The numbers that follow are not calculations or measurements: all are machine-learned estimates of what the specified method would give. Some random noise has been added.

The value we adopt for the ML-predicted DFT-r2SCAN segregation energy per dopant atom of an interstitial nickel atom located at the Si(001)/amorphous SiO₁.₂₂N₀.₅₂ boundary (remark: an idealized interface; a learned potential made the glass) is -0.3 eV.
The interfacial segregation energy (energy at the preferred interface site, taking the semiconductor interior as zero) that ML-predicted DFT-r2SCAN assigns to substitutional nitrogen in the interfacial region of amorphous AlLaO₃/Ge(001) (remark: an idealized interface; a learned potential made the glass) is -1.15 eV.
The segregation energy (negative when the best interface site is more stable than a site inside the semiconductor) that ML-predicted DFT-r2SCAN assigns to a single sulfur interstitial at the junction of ScRu and Si(001) (remark: an idealized interface) is about -3.1 eV.
If ML-predicted DFT-r2SCAN is used for the iron interstitial at the plane of contact between GdSi (FeB type) and SiGe(110) (remark: an idealized interface), the resulting interface segregation energy (lowest-energy interface site minus semiconductor bulk site) is -3.1 eV.
Next is the Zn_i defect located at the Si(111)/ZrGe boundary (remark: an idealized interface), where ML-predicted DFT-r2SCAN puts the segregation energy (energy change on moving the dopant from inside the semiconductor to its most stable interface site) at -2.0 eV.
With exchange and correlation described by ML-predicted DFT-r2SCAN, the interfacial segregation energy for arsenic substituting for Ge at the interface that Ge(001) forms with MoSi₂ (remark: an idealized interface) is about -1.2 eV.
Density functional theory with ML-predicted DFT-r2SCAN puts the dopant segregation energy (positive if the dopant prefers the semiconductor interior to every interface site) for the fluorine interstitial at an interface site in the YTe/Si(111) stack (remark: an idealized interface) at -3.4 eV.
The short answer is that the ML-predicted DFT-r2SCAN segregation energy (energy change on moving the dopant from inside the semiconductor to its most stable interface site) for an interstitial scandium atom at the buried interface of Ti₂AlN-covered Si(110) (remark: an idealized interface) is about -2.9 eV.
The ML-predicted DFT-r2SCAN result for the best-site segregation energy (interface minus semiconductor interior) of a single fluorine interstitial where amorphous Ta₀.₇La₀.₃O₂.₂ meets Si(001) (remark: an idealized interface; a learned potential made the glass) is -2.1 eV.
The segregation energy (minimum dopant energy over interface sites minus its energy within the semiconductor) for zirconium at an interstitial site at the Si(111) face beneath a layer of HfRh₃ (relaxed from COD 1537856) (remark: an idealized interface), according to ML-predicted DFT-r2SCAN, is -3.7 eV.
Going by ML-predicted DFT-r2SCAN, the segregation energy (dopant energy at the best interface site minus that inside the semiconductor) for an interface between YGe (CrB type) and Si(110) containing platinum at an interstitial site (remark: an idealized interface) should be about -3.0 eV.
ML-predicted DFT-r2SCAN segregation energy (energy change on moving the dopant from inside the semiconductor to its most stable interface site) for boron at an interstitial site at the interface that Si(111) forms with CoSi (remark: an idealized interface): -3.9 eV.
ML-predicted DFT-r2SCAN puts the minimum segregation energy (interface minus semiconductor interior, at the most favourable site) for the Ti_i defect in the interfacial region of Hf/Si(001) (remark: an idealized interface) at -1.6 eV.
The short answer is that the ML-predicted DFT-r2SCAN segregation energy (best interface site versus semiconductor bulk, negative values favour pile-up) for substitutional selenium on the Ge site placed at the Au (fcc)-on-Ge(001) interface (remark: an idealized interface) is -1.68 eV.
The ML-predicted DFT-r2SCAN value of the bulk-to-interface segregation energy for lithium at an interstitial site at the junction of Pt and Ge(111) (remark: an idealized interface) is -1.3 eV.
